# Neural-network predictions for possibly hypothetical materials

Compound	Space group	Method	Imaginary part of the interband dielectric function at 1 eV
Ca5PdSi2	I4/mcm	ML-r2SCAN	19.5